Estimates, from a fitted model

For each compound: ML-estimated volume per atom [Å³]; ML-estimated melting point [K]; ML-estimated bulk modulus K [GPa]; ML-estimated thermal conductivity κ [W m⁻¹ K⁻¹]
Se3As2SO2F12 is 16.5, 380, 12.6, 0.71
PtH8S3C2Cl2O4 is 13.7, 430, 12.3, 1.24
CaCl6Cd2N4O4 is 21, 580, 16.5, 1.04
K3AlP3NO9 is 14.4, 1200, 45.8, 1.62
BaCo2P0.2As0.8VO8 is 12.9, 1400, 66, 2.10
zirconium cobalt oxide Zr5CoO5 is 13.1, 2200, 189, 6.5
tantalum zirconium gallium oxide TaZrGaO6 is 11.2, 2000, 212, 4.71
barium thallium iron telluride Ba0.5Tl0.5Fe2Te3 is 28, 1200, 27.5, 1.12